Estimates, from a fitted model

# ML-estimated formation energy [eV/atom]; ML-estimated volume per atom [Å³/atom]
Ir2CrSi -0.45, 13.35
Co2K2 0.23, 35.1
AlMn2 -0.20, 12.41
ZnSb2S4 -0.46, 23.7
Nd0.03Pr0.97FeO3 -2.83, 11.97
RbNbP2O8 -2.63, 15.58
Ti2Al -0.31, 16.67
BaHo4N2O12 -2.70, 12.92
Mn2CsF5 -2.98, 16.34
Pd4Ni14Yb5Tb2 -0.48, 15.13
NiAl2H8 -0.02, 9.12
Co2MgSiO6 -2.22, 9.70
Nd0.6Dy0.4CoO2.985 -2.60, 10.72
Rh2Y5 (No. 15) -0.59, 26.2
KIF2 -1.95, 22.5
CrEu2H4S2O12 (No. 14) -2.05, 10.86